Surrogate-model predictions

crystal, symmetry, system, functional, remark, result
β-Ga2O3, -, Be dopant on a Ga site next to an Ag dopant on a Ga site (BeGa–AgGa), estimated HSE06, -, binding energy (positive if they attract) (Ag_Ga(0) + Be_Ga(-1) → Ag_Ga–Be_Ga(-1)) 0.55 eV
SiC, "P6_3mc, #186", "vacancy-assisted diffusion of substitutional Na on Si sites, 4H, charge state +1", ML-r2SCAN, -, migration barrier 4.96 eV
cubic BN, -, Sr dopant on a B site next to a Si dopant on a B site (SrB–SiB), ML-HSE06, shallow levels aren't counted, transition level above valence band (+2/+1) 0.44 eV
Si, -, substitutional Ge next to substitutional As (GeSi–AsSi), surrogate HSE06, -, binding energy (positive if they attract) (As_Si(+1) + Ge_Si(0) → As_Si–Ge_Si(+1)) -0.01 eV
Ge, -, F-vacancy complex (VGe–FGe), ML-HSE06, shallow levels aren't counted, transition level above valence band (0/-1) 0.21 eV
tetragonal SrTiO3, I4/mcm, P on O's site next to Si on Ti's site, ML-predicted HSE06, shallow levels aren't counted, transition level above valence band (+1/-1) 2.23 eV
Al2O3, "C2/m, #12", "vacancy-assisted diffusion of substitutional P on O sites, θ-phase, charge state +1", ML-HSE06, -, migration barrier 2.83 eV
monoclinic ZrO2, "P2_1/c, #14", Se dopant on an O site next to a F dopant on an O site (SeO–FO), ML-estimated HSE06, shallow levels aren't counted, transition level below conduction band (+1/0) 0.26 eV
wurtzite BeO, -, Ta dopant on a Be site next to a B dopant on a Be site (TaBe–BBe), ML-estimated HSE06, shallow levels aren't counted, transition level above valence band (-3/-4) 8.73 eV
HfSiO4, "I4_1/amd, #141", Sn dopant on a Hf site next to an Al dopant on a Si site (SnHf–AlSi), surrogate HSE06, -, binding energy (positive if they attract) (Fermi level at the conduction band's bottom) -0.5 eV
wurtzite AlN, P63mc, Li on Al's site next to a vacancy of Al, estimated HSE06, shallow levels aren't counted, transition level above valence band (-1/-2) 2.27 eV
cubic Y2O3, "Ia-3, #206", Ta dopant on an Y site next to a Be dopant on an Y site (TaY–BeY), surrogate HSE06, -, binding energy (positive if they attract) (Be_Y(-1) + Ta_Y(-1) → Be_Y–Ta_Y(-2)) 0.49 eV
wurtzite ZnO, P63mc, Al on Zn's site next to interstitial Ni, ML-estimated HSE06, -, binding energy (positive if they attract) (Al_Zn(+1) + Ni_i(+2) → Al_Zn–Ni_i(+3)) -1.28 eV
GeO2, P42/mnm, "Mn migration by the interstitial mechanism, rutile, charge 0", ML-predicted r2SCAN, -, migration barrier 0.41 eV
GaN, -, Mn dopant on a Ga site next to a Mn dopant on a Ga site (MnGa–MnGa), surrogate HSE06, -, binding energy (positive if they attract) (Mn_Ga(0) + Mn_Ga(0) → Mn_Ga–Mn_Ga(0)) 0.56 eV
MgO, -, Lu dopant on a Mg site next to an Al dopant on a Mg site (LuMg–AlMg), ML-estimated HSE06, shallow levels aren't counted, transition level above valence band (+2/+1) 5.97 eV
InP, -, Mg dopant on an In site next to a Ca dopant on an In site (MgIn–CaIn), ML-estimated HSE06, -, binding energy (positive if they attract) (between neutral defects) 0.04 eV
zinc blende BAs, -, Cr in an interstitial position next to a Na dopant on a B site (Cr_i–Na_B), ML-HSE06, -, binding energy (positive if they attract) (Fermi level at the conduction band's bottom) 0.91 eV
monoclinic HfO2, -, W dopant on a Hf site next to an Ag dopant on a Hf site (WHf–AgHf), estimated HSE06, -, binding energy (positive if they attract) (Ag_Hf(-3) + W_Hf(+1) → Ag_Hf–W_Hf(-2)) 0.96 eV
SiO2, P3221, "Ag migration by the interstitial mechanism, α-quartz, charge +2", estimated r2SCAN, -, migration barrier 0.17 eV
β-Si3N4, -, I dopant on a N site next to an I dopant on a N site (IN–IN), ML-estimated HSE06, shallow levels aren't counted, transition level above valence band (+2/0) 3.42 eV
zinc blende ZnS, -, Ti dopant on a Zn site next to a Li dopant on a Zn site (TiZn–LiZn), ML-estimated HSE06, -, binding energy (positive if they attract) (Li_Zn(-1) + Ti_Zn(+2) → Li_Zn–Ti_Zn(+1)) 0.9 eV
zinc-blende SiGe, F-43m, "Ru on Ge's site next to a vacancy of Si, an ordered alloy", surrogate HSE06, shallow levels aren't counted, transition level above valence band (-1/-2) 0.94 eV
HfZrO4, "Pc, #7", "Zr vacancy next to a Fe dopant on a Hf site (VZr–FeHf), modeled as an ordered alloy", ML-estimated HSE06, shallow levels aren't counted, transition level below conduction band (-1/-2) 3.92 eV